Estimates, from a fitted model

# ML-estimated static relative permittivity
PCl5 is 4.28
Rb3Li2AuMo4O16 is 7.4
YSbO4 is 13.3
CaO9Sr3Ta2 is 25.8
V4Co2SiPdO15 is 9.5
Ca3PdNb2O9 (No. 164) is 27.5
Ho2Ta2ZnCr2O12 is 20.1
KAgMoO4 is 7.7
Ba4RhTaO8 is 18.4
CrWO4 is 17.2
MgSnSi3O9 is 6.4
Er0.99Sr0.01MnO3 is 17.2
NaYbAs2O7 (No. 14) is 8.9
Sr5Nb2Sb2O15 is 24.8
Li3.12P0.75As0.25O4 is 6.1
ZrP2H4O9 is 7.0
ErTiNbO6 is 25.5
RbBC is 11.0
RbFeMo3O8 (No. 2) is 13.5
Ti2Zn3AgF15 is 9.7
CsPdBr3 is 6.8
Nd2MnNiO6 is 18.5
CoSe2O2(AsO4)2 is 8.6
CaCo0.92Al0.16Si1.82Ge0.1O6 is 8.5
Eu3Sc5O12 is 19.4
Ca4GdHo3O10 is 18.7
NiSiS3 is 8.8
Co2PHO5 is 7.6
K3EuB2O6 is 8.5
Mg4B6O13 is 6.5
Na8CeO6 is 10.4
Ba2EuTaO6 is 36.1